Values estimated by a neural network for known or invented materials (not simulated directly):

P63mc CdS(11-20) on R-3m NaLuS2(10-11) was studied in ML-r2SCAN+rVV10 with HSE06 band edges, where its valence band step from NaLuS2 to CdS equals -0.1 eV.